A fitted model's guesses for real and hypothetical materials:

| formula | space group | system | functional | remark | result |
|---|---|---|---|---|---|
| amorphous Al57Sb43 oxynitride with 20% N | - | - | ML-HSE06 | a learned potential made the glass | estimated bandgap energy with band tails included 3.19 eV |
| BaTiN2 | Pmc21 | neutral N vacancy (V_N), N-rich limit | ML-r2SCAN | - | formation energy 3.18 eV |